# Estimates from a network trained on simulations

[ML-r²SCAN] monoclinic Sr2MnMoO6: hole mass = 4 m_e
[ML-r2SCAN+rVV10] TlGdGeS4 (P21): hole mass = 1.0 m_e
[ML-r²SCAN] Ag5BiSe4 (Pmmn): hole mass = 0.4 m_e
[ML-r2SCAN+U] WVCl6 (Cc): hole mass = 9 m_e
[ML-r2SCAN+rVV10] SrMg3Cl8 (R-3m): hole mass = 2.4 m_e
[ML-r2SCAN+rVV10] C16H10N4O4 (P-1): hole mass = 6 m_e
[ML-r2SCAN+rVV10] C9H6DyN3O7 (P1): hole mass = 8 m_e
[ML-r2SCAN+rVV10] C7H5MgSnO5 (P21/c): hole mass = 7 m_e
[ML-r2SCAN+U] K2Ni(BO3)2 (C2/m): hole mass = 3 m_e
[an ML model of a calculation of effective masses (r2SCAN on HSE06's structure, without spin-orbit coupling)] Sc8Y16AsN23 (Pm): mean hole mass = 0.6 mₑ
[ML-r2SCAN+rVV10] C4H7SrBrN2OS2 (P21/c): hole mass = 6 m_e
[ML-r²SCAN] CsCaHF2 (P4/mmm): hole mass = 1.7 m_e
[ML-r²SCAN] Ag2GaBTe4 (I-4): hole mass = 0.4 m_e
[ML-r²SCAN] ZrTi2Pt4Sb4 (I-42m): hole mass = 0.8 m_e
[ML-r2SCAN+U+rVV10] Tl2Mn3Br6Cl2 (R-3m): hole mass = 2.3 m_e
[ML-r²SCAN] AgScGeTe4 (P2): hole mass = 0.5 m_e
[ML-HSE06 with spin-orbit coupling where it matters, averaged at 300 K, over all directions] SnPbO3 (R-3): mean hole mass in HSE06 = 1.0 mₑ
[ML-r2SCAN+rVV10] Ba3S4Br2 (C2/c): hole mass = 2.8 m_e
[ML-r²SCAN] K2Rb2UTeF14 (C2/c): hole mass = 26 m_e
[ML-r²SCAN] sodium scandium tetrafluoride (P31): hole mass = 22 m_e
[ML-r2SCAN+rVV10, averaged at 300 K] Cs3Na2TlSn3N2O3 (P-1): mean hole mass = 1.2 mₑ
[ML-r2SCAN, averaged at 300 K, over all directions] RhGaO3 (Pmc21): mean hole mass = 3 mₑ
[ML-r²SCAN] Cs2AcZrOF7 (P-1): hole mass = 17 m_e
[ML-r2SCAN+rVV10] Rb2FeNi2S4 (Fmmm): hole mass = 5 m_e